# Learned estimates of DFT results for possibly hypothetical materials

With ML-DFT-r2SCAN, we obtain for the (010) facet of orthorhombic Hg2MgS3 (Cmc2_1) a surface energy of 0.31 J m-2. With ML-DFT-r2SCAN, we obtain for the (100) surface of Cd2Si2SbP3 (C2) a surface energy of 0.80 J m-2.